Machine-learning estimates, not calculations

crystal & theory & work of separation [J/m²] \\
\hline
cubic yttrium dihydride (111) on top of cubic TbMg(100) & ML-predicted r2SCAN+rVV10 & 1.7 \\
Im-3m Na(100) on I4/mcm Co2B(110) & ML-predicted r2SCAN+rVV10 & 1.8 \\